Surrogate-model predictions

{"compound": "NbGe₂ (101̄1)/CdP₂ (100) stack", "method": "ML-estimated r2SCAN+rVV10", "remark": "this method failed a lab check: work of separation", "work of interfacial separation [J m-2]": 1.3}
{"compound": "cubic CdSe (110)/InAs (110) stack", "method": "ML-estimated r2SCAN+rVV10", "work of interfacial separation [J m-2]": 1.1}